Estimates for ideal, clean interfaces

## hexagonal Hf(10-11) deposited on oP10-CrB4(001)
estimated r²SCAN+rVV10 results
interface separation energy: 4.54 J m-2

## pyrite-type PdSb2(111) deposited on MoSi2-type OsAl2(110)
estimated r²SCAN+rVV10 results
remark: this method failed a lab check: work of separation
interface separation energy: 2.66 J m-2

## orthorhombic FeAl3Si2(100) deposited on trigonal MgCl2(0001)
estimated r²SCAN+rVV10 results
remark: this method failed a lab check: work of separation
interface separation energy: 0.21 J m-2

## R-3m PtTe(0001) on Cmcm Pd3Te2(021)
estimated r²SCAN+rVV10 results
interface separation energy: 1.09 J m-2

## P213 PdGa(110) on Fm-3m AgCl(110)
estimated r²SCAN+rVV10 results
remark: this method failed a lab check: work of separation
interface separation energy: 1.27 J m-2

## hexagonal Ru(0001) deposited on orthorhombic Co2Si(001)
estimated r²SCAN+rVV10 results
interface separation energy: 4.8 J m-2

## orthorhombic Pd7Se4(110) deposited on hexagonal CrSb(10-10)
estimated r²SCAN+rVV10 results
interface separation energy: 1.95 J m-2

## hexagonal PdTe(10-10) deposited on hexagonal Re(10-10)
estimated r²SCAN+rVV10 results
interface separation energy: 2.8 J m-2

## Pmmn CuTe(001) on Im-3m K(110)
estimated r²SCAN+rVV10 results
interface separation energy: 0.86 J m-2

## Al(111)/anatase-type TiO2(001) stack
estimated r²SCAN+rVV10 results
remark: this method failed a lab check: a work of adhesion's change between two substrates
work of interfacial separation per unit area: 1.07 J m-2

## Ni(001) on Ni2Si(210) (Co2Si structure)
estimated r²SCAN+rVV10 results
remark: this method has passed no lab check, and failed one on pairs that react
work of interfacial separation per unit area: 4.3 J m-2

## fcc Pt(110) deposited on cubic MgSe(100)
estimated r²SCAN+rVV10 results
remark: this method failed a lab check: work of separation
interface separation energy: 1.74 J m-2

## trigonal Ag2F(01-11) deposited on cubic Mg2Ge(110)
estimated r²SCAN+rVV10 results
remark: this method failed a lab check: work of separation
interface separation energy: 2.43 J m-2

## orthorhombic ScGe(010) deposited on hexagonal Hf(0001)
estimated r²SCAN+rVV10 results
interface separation energy: 2.69 J m-2

## hexagonal Zr(10-11) deposited on hexagonal Tm(10-10)
estimated r²SCAN+rVV10 results
interface separation energy: 2.75 J m-2

## C2/m Ni3Sn4(001) on P63/mcm Sc5Ge3(10-10)
estimated r²SCAN+rVV10 results
interface separation energy: 2.51 J m-2

## P-3m1 MgAl2C2(10-11) on F-43m GaP(110)
estimated r²SCAN+rVV10 results
interface separation energy: 0.78 J m-2

## hexagonal Ru(0001) deposited on tetragonal NbTe4(100)
estimated r²SCAN+rVV10 results
interface separation energy: 1.71 J m-2

## cubic Cu3NbS4(100) deposited on tetragonal Ga2AsP(001) [zincblende (100)]
estimated r²SCAN+rVV10 results
interface separation energy: 1.08 J m-2

## hexagonal LaCu2(0001) deposited on rutile RuO2(100)
estimated r²SCAN+rVV10 results
interface separation energy: 4.18 J m-2

## orthorhombic Ru4Si3(010) deposited on hexagonal GaN(11-20)
estimated r²SCAN+rVV10 results
remark: this method failed a lab check: work of separation
interface separation energy: 2.17 J m-2

## AuCu3-type TmIn3(110) deposited on rock-salt TbTe(100)
estimated r²SCAN+rVV10 results
interface separation energy: 1.14 J m-2

## tetragonal ScPO4(110) deposited on orthorhombic KO(111)
estimated r²SCAN+rVV10 results
interface separation energy: 0.44 J m-2

## Ag(111)/SnO(001) stack
estimated r²SCAN+rVV10 results
remark: this method failed a lab check: a work of adhesion's change between two substrates
work of interfacial separation per unit area: 0.89 J m-2